Estimates, from a fitted model

Columns: ML-estimated electronic dielectric constant; ML-estimated volume per atom [Å³ per atom]
Na2SbF5: 2.14 14.98
HgGeSe2: 9.8 25.9
Co2Fe5V4Sm3O24: 4.56 12.60
NdLiO2: 3.97 12.90
Co0.93Cu0.07Ga2S4: 6.3 20.1
Tl2SiO3: 4.21 18.42
IMgO3: 3.53 13.74
LiGe2Te3As3O18: 3.72 13.22